These calculated values have been blurred a little, so none is exact

## monoclinic HfO2, W on Hf's site next to Y on Hf's site
approximate HSE06 results
remark: the host may rearrange around Y_Hf(+1)
equilibrium binding energy at the host's own trapped hole's level: 0.29 eV

## 3C-SiC, Al_Si-Al_Si complex
approximate HSE06 results
binding energy when E_F lies at the conduction band's bottom: -0.23 eV

## rutile (TiO2), vacancy of O next to interstitial H
approximate HSE06 results
remark: sensitive to the host's soft mode; v_O–H_i(+3) may not be converged; the atom fills the vacancy
E(+3/+1) − E_VBM: 2.41 eV

## monoclinic ZrO2 (space group P21/c), Al on Zr's site next to Ge on Zr's site
approximate HSE06 results
remark: the host may rearrange around Al_Zr–Ge_Zr(+1)
stabilization energy of the pair in Al_Zr(0) + Ge_Zr(+1) → Al_Zr–Ge_Zr(+1): 0.49 eV